Note: every value here is a machine-learned estimate of the named method's result; none was calculated or measured. Some random noise has been added.

Entry for the first-neighbour pair formed by the W vacancy and the Al_W substitutional defect in WSe2 (P63/mmc): ML-HSE06 binding energy (cost of moving the two defects far apart, all species neutral) = about 0.4 eV.
For Zr at a site normally held by Zn adjacent to one Ag atom in an interstitial position in zinc-blende ZnTe, ML-HSE06 gives the pair binding energy (energy of the isolated neutral defects minus that of the neutral pair) as 0.7 eV.
With exchange and correlation described by ML-HSE06, the pair binding strength (energy by which the neutral pair lies below its separate neutral constituents) for an extra S atom between lattice sites and an extra vanadium atom between lattice sites side by side in α-quartz SiO2 is 4.7 eV.
Entry for a complex of Pd on the Si sublattice and the Mn_i defect at nearest-neighbour separation in orthorhombic Si2N2O (remark: all defects neutral): ML-HSE06 defect-pair binding energy = about 6.2 eV.
The ML-HSE06 value of the defect-pair binding energy (all species neutral, positive for attraction) for H substituting for O adjacent to Te at a site normally held by O in Cu2O (Pn-3m) is 0.38 eV.
The ML-HSE06 prediction for the neutral-pair binding energy (positive when the pair is more stable than its separate neutral parts) of the nearest-neighbour configuration of the La-on-Sn substitution and Mg substituting for Sn in SnO is 0.20 eV.
Next is one F atom in place of a host O atom next to the Au interstitial in La2O3 (P-3m1), where ML-HSE06 puts the binding energy (drop in energy from two distant neutral defects to one neutral pair) at 3.3 eV.
